Approximate values from a learned model.

formula; symmetry; functional; unscreened plasma frequency [eV]
Zn4Ga2Sn3; P-1; ML-DFT (r2SCAN); 7.33
Sr2NbAl4Pt6W6; P-4m2; ML-DFT (r2SCAN); 2.56